# Machine-learning estimates for real and hypothetical materials (not calculations)

crystal & symmetry & system & functional & remark & result \\
\hline
hexagonal Y-Au-In compound YAuIn & P-62m & - & ML-r²SCAN & - & heat of formation -0.87 eV atom⁻¹ \\
tetragonal CaMn(SeO$_{4}$)$_{2}$ & I-4m2 & - & ML-HSE06 & - & high-frequency relative permittivity 3.02 \\
tetragonal Co-Ni-Al compound Co$_{4}$NiAl$_{5}$ & P4/mmm & (210) face & ML-r²SCAN & - & WF 4.45 eV \\
PbHfO$_{3}$/SrSn$_{0.5}$Zr$_{0.5}$O$_{3}$ heterojunction, strained to SrSnO$_{3}$ (001) & - & - & an ML model of a dielectric-dependent hybrid with spin–orbit coupling & this method failed a lab check & valence-band offset (PbHfO$_{3}$ minus SrZr$_{0.5}$Sn$_{0.5}$O$_{3}$) 1.46 eV \\
Ga$_{0.9375}$In$_{0.0625}$As/GaP heterojunction, strained to GaAs (001) & - & - & ML-HSE06 with spin–orbit coupling & this method failed a lab check & valence-band offset (In$_{0.0625}$Ga$_{0.9375}$As minus GaP) 0.31 eV \\
ScCoPdPt & P4/mmm & - & ML-r²SCAN & - & plasma energy ħω_p 4.25 eV \\
Cu$_{2}$O(111)–RuAl(110) interface & - & - & ML-r²SCAN+rVV10 with HSE06 band edges & - & n-type Schottky barrier height 0.99 eV \\
tetragonal diiron silicide & I4/mmm & neutral Si vacancy, Si-rich & ML-r²SCAN & - & defect formation energy 1.81 eV \\
β-Al$_{1.25}$In$_{0.25}$Ga$_{0.5}$O$_{3}$/β-Ga$_{0.5}$Al$_{1.5}$O$_{3}$ heterojunction, strained to β-Al$_{0.75}$In$_{0.5}$Ga$_{0.75}$O$_{3}$ (001) & - & - & an ML model of a dielectric-dependent hybrid with spin–orbit coupling & this method failed a lab check & conduction-band offset (β-Al$_{1.5}$Ga$_{0.5}$O$_{3}$ minus β-Al$_{1.25}$In$_{0.25}$Ga$_{0.5}$O$_{3}$) 0.54 eV \\
amorphous TaTeO$_{x}$ (Ta:Te = 76:24) & - & - & ML-r²SCAN+rVV10 & a learned potential made the glass & modulus of elasticity 80 GPa \\
Zn5P12Se31S & C2/c & (100) surface & an ML model of the study of adsorption in HSE06 (starting from r²SCAN+rVV10's structures) & - & HSE06 adsorption energy of CO -0.08 eV \\
tetragonal Cs$_{5}$ZnGeBr$_{3}$ & P4/nmm & - & ML-r²SCAN & - & predicted energy gap 0.08 eV \\
hexagonal potassium yttrium boride (K$_{2}$Y$_{3}$B$_{3}$) & P6/mmm & - & ML-r²SCAN & - & heat of formation -0.16 eV atom⁻¹ \\
Pnma NdBO3(011) on Cmc21 Bi2GeO5(110), fit 2 & - & - & ML-r²SCAN+rVV10 & this method failed a lab check & separation work 1.41 J/m² \\
orthorhombic Rh-Pt compound RhPt$_{5}$ & Cmmm & - & ML-r²SCAN & - & plasma energy ħω_p 7.06 eV \\
amorphous B74Al26 oxynitride with 69% N & - & - & ML-r²SCAN+rVV10 & a learned potential made the glass & gravimetric density 2.49 g/cm^3 \\
Y4MgAu12 & Im-3m & - & ML-r²SCAN & - & heat of formation -0.71 eV atom⁻¹ \\
MgS/Ga$_{0.6875}$Al$_{0.3125}$As heterojunction, strained to AlP$_{0.6875}$Sb$_{0.3125}$ (001) & - & - & ML-HSE06 with spin–orbit coupling & this method failed a lab check & conduction-band offset (Al$_{0.3125}$Ga$_{0.6875}$As minus MgS) -0.28 eV \\
orthorhombic Si$_{6}$Ir$_{4}$Os$_{5}$ & Pmma & neutral Os vacancy, Os-rich & ML-r²SCAN & - & defect formation energy 0.60 eV \\
LaGaO$_{3}$/BaTiO$_{3}$ heterojunction, strained to BiScO$_{3}$ (001) & - & - & an ML model of a dielectric-dependent hybrid with spin–orbit coupling & this method failed a lab check & conduction-band offset (BaTiO$_{3}$ minus LaGaO$_{3}$) -2.00 eV \\
PtSe$_{2}$ monolayer supported on NbC(100) & - & - & ML-r²SCAN+rVV10 & - & energy per unit area to separate the interface into unrelaxed slabs 1.00 J/m² \\
amorphous MgSiLaTiO$_{x}$ (Mg:Si:La:Ti = 50:23:22:5) & - & - & ML-r²SCAN & a learned potential made the glass & predicted band gap E$_{g}$ including band-tail states 3.76 eV \\
Hf$_{5}$Si$_{3}$ on 3C-SiC(001) & - & - & ML-r²SCAN & - & interface energy 1.95 J/m² \\
trigonal zirconium scandium molybdenum oxide (Zr$_{2}$Sc$_{9}$Mo$_{3}$O$_{7}$) & P-3 & - & ML-r²SCAN & without LO-TO splitting & highest optical phonon frequency at Γ 526 1/cm \\
BaAl2ThO6 & R32 & (01-15) surface & ML-r²SCAN & - & γ$_{surf}$ 1.21 J/m² \\
orthorhombic germanium selenide & Pnma & substitutional N impurity at the Se site & ML-HSE06 & further charges may be stable & (+/0) defect level above the top of the valence band 0.08 eV \\
BP(110)–Ta(110) interface & - & - & ML-r²SCAN+rVV10 & this method failed a lab check & ideal work of separation (W$_{sep}$) 3.77 J/m² \\
trigonal V-Cr-Al compound V$_{6}$CrAl$_{2}$ & P-3m1 & (10-10) face & ML-r²SCAN & - & WF 4.23 eV \\
La8Ta3Te4S & R-3m & - & ML-r²SCAN+rVV10 & - & bulk modulus B$_{0}$ 62 GPa \\
RbBa2P5O15 & Pc & - & ML-r²SCAN & without LO-TO splitting & highest optical phonon frequency at Γ 1305 1/cm \\
trigonal barium magnesium tantalate & P-3m1 & substitutional K impurity at the Ba site & ML-r²SCAN with HSE06 band edges & further charges may be stable & (0/-) defect level above the top of the valence band 0.71 eV \\
monoclinic lead titanium oxide (PbTiO$_{4}$) & P2/c & substitutional Ga impurity at the Ti site & ML-r²SCAN with HSE06 band edges & further charges may be stable & (+/0) defect level above the top of the valence band 0.64 eV \\